Estimates, from a fitted model

# ML-estimated volume per atom [Å³]; ML-estimated modulus of elasticity [GPa]
S2Os3Bi2 | 19.07 120
Na2LaHf2F13 | 13.95 60
KAsSe3 | 29.3 19.7
Na3La2C4O12F | 12.13 78
Mg2NiSnF10 | 12.14 105
Y2C2O7 | 11.36 140
RbGe4H3Cl3.6O4F0.4 | 19.07 22.4
YbGe2Ru3 | 16.20 188
Al6CdRh6 | 13.97 245
Li6Au4O9 | 10.70 107
Fe3As2O4Br4 | 20.9 33.5
GdPd5 | 17.11 150
Na5LuTe4O16 | 12.59 118
SbPdO | 15.85 120
Lu2NiO6Zr | 11.76 227
Er6Sn4S17 | 20.8 89